Surrogate-model predictions for real and hypothetical materials (not first-principles results):

| Formula | Space group | Functional | Total (electronic + ionic) dielectric constant |
|---|---|---|---|
| PbB2O4 | Pm-3n | ML-r2SCAN0 | 19.1 |
| Bi4B2O9 | P21/c | ML-r2SCAN0 | 27.9 |
| Ta3NbV4O20 | P2_1/m | ML-r2SCAN | 34.5 |
| K3TaO4 | C2/c | ML-r2SCAN | 6.8 |
| CuInSb2S5 | Cmc2_1 | ML-r2SCAN and r2SCAN+rVV10 | 39.8 |
| BiGa3Se6 | P2_1/m | ML-r2SCAN and r2SCAN+rVV10 | 30.1 |
| TlGaS3 | P2_1/c | ML-r2SCAN | 20.4 |
| Li2TiN2 | P4_2/nmc | ML-r2SCAN | 13.9 |